Within ML-DFT (r2SCAN), GaSb(001) contacted by Mo₃Si is found to have an areal energy density of the interface of 1.53 J m⁻².

Within an ML model of the study of adsorption in HSE06 (starting from r2SCAN's structures), monoclinic HfNb₅B₆ (102̄) (space group C2/m, no. 12) is found to have a HSE06-calculated hydrogen adsorption energy ΔE_H of -1.16 eV.

Within ML-DFT (r2SCAN), orthorhombic ScUTe₃ (space group Cmcm, no. 63) is found to have an estimated energy band gap of 0.00 eV.

Within ML-DFT (r2SCAN), cubic RhAsS (space group P2₁3, no. 198) is found to have a hole effective mass of 0.44 mₑ.

N and Ga on each other's sites in Ga2NP (space group R3m) (charge: 0) was studied in ML-DFT (r2SCAN), where its energy required to interchange two atoms on nearby lattice sites equals 9.71 eV.

Within ML-DFT (r2SCAN), non-crystalline Si₀.₄₇P₀.₃₁Ca₀.₂₂O₁.₉₃₅ (remark: a learned potential made the glass) is found to have a total dielectric constant (electronic + ionic) of 5.65.

non-crystalline Te₇₃Ti₂₇ was studied in ML-DFT (r2SCAN) (remark: a learned potential made the glass), where its total dielectric constant (electronic + ionic) equals 27.7.

Within ML-r2SCAN+rVV10, monoclinic RbTlIn₂Se₃ (space group C2/m, no. 12) (temperature: 300) is found to have a lattice contribution to the thermal conductivity at 300 K (directional average, single isotope per element, r2SCAN + BTE) of 0.54 W m-1 K-1.

rhombohedral B₂As₂O₇F₂ (space group R3̄, no. 148) was studied in ML-DFT (r2SCAN) (remark: without LO-TO splitting), where its maximum zone-center phonon frequency (no LO-TO splitting) equals 1217 1/cm.

Within an ML model of a dielectric-dependent hybrid with spin–orbit coupling, β-AlGaO3/β-Al0.75Ga1.25O3 on β-Al0.75In0.25GaO3(−201) (remark: this method failed a lab check) is found to have a conduction band offset (β-Al₀.₇₅Ga₁.₂₅O₃ relative to β-AlGaO₃) of -0.25 eV.

Within ML-DFT (r2SCAN), a film of Ti₃Sb on a-SiO₂ (remark: a learned potential made the glass; this method failed a lab check) is found to have an effective work function of 4.01 eV.

Within ML-r2SCAN, quasi-harmonic to first order, orthorhombic Ba₃Ta₂O₅N₂ (space group Cmc2₁, no. 36) is found to have a direction-averaged linear expansion coefficient α_L(300 K) computed with the r2SCAN functional of 8.9 ppm/K.

tetragonal Sr₃Zn₂GaAu (space group P4/mmm, no. 123) was studied in ML-DFT (r2SCAN), where its unscreened plasma frequency equals 3.93 eV.

Within ML-DFT (r2SCAN), the neutral point defect V(P) in orthorhombic ordered In₀.₅Al₀.₅P (space group Pmc2₁, no. 26) (P-rich) is found to have an energy of formation of 3.60 eV.

K6OSe2 (space group P-3m1) was studied in ML-DFT (r2SCAN), where its static dielectric constant κ equals 8.3.

Within ML-hybrid DFT (HSE06), the point defect Y(Mg) in cubic MgY₂O₄ (space group Fd3̄m, no. 227) (remark: further charges may be stable) is found to have a charge-state transition level (0/+) referenced to the VBM of 5.37 eV.